Learned estimates of DFT results for known or invented materials (not first-principles results):

* ordered Sn₀.₂₅Ge₀.₅Si₀.₂₅ in R3m, (Si_Sn + Sn_Si) defect complex, charge: 0: ML-r²SCAN site-exchange energy for two neighboring atoms -0.16 eV
* CdGeO₃ in C2/c, (Ge_Cd + Cd_Ge) defect complex, charge: 0: ML-r²SCAN site-exchange energy for two neighboring atoms 2.65 eV
* AsBC₃₉Si₃₉ in P1, (B_Si + Si_B) defect complex, charge: 0: ML-r²SCAN site-exchange energy for two neighboring atoms 0.39 eV
* Cu₂PY in P4/mmm, (Y_P + P_Y) defect complex, charge: 0: ML-r²SCAN site-exchange energy for two neighboring atoms 4.44 eV
* CFe₃Ge in C2/c, (C_Fe + Fe_C) defect complex, charge: 0: ML-r²SCAN site-exchange energy for two neighboring atoms 4.46 eV
* Hg₂SrTe₄Zn in I4̄2m, (Hg_Sr + Sr_Hg) defect complex, charge: 0: ML-r2SCAN+rVV10 site-exchange energy for two neighboring atoms 0.78 eV
* AuInO in P6₃mc, (Au_In + In_Au) defect complex, charge: 0: ML-r²SCAN site-exchange energy for two neighboring atoms 1.98 eV
* PtZn in Pm3̄m, (Zn_Pt + Pt_Zn) defect complex, charge: 0: ML-r²SCAN site-exchange energy for two neighboring atoms 1.90 eV
* ReV₃ in Fm3̄m, interchange of one Re atom and one V atom, charge: 0: ML-r²SCAN site-exchange energy for two neighboring atoms 0.32 eV
* W7MoS16 in P-6m2, Mo and W on each other's sites, charge: 0: ML-r2SCAN+rVV10 site-exchange energy for two neighboring atoms -0.09 eV
* MgTi2B6 in P6/mmm, B and Mg on each other's sites, charge: 0: ML-r²SCAN site-exchange energy for two neighboring atoms 7.18 eV
* AlNaSe₂ in I4̄2d, (Na_Al + Al_Na) defect complex, charge: 0: ML-r²SCAN site-exchange energy for two neighboring atoms 2.33 eV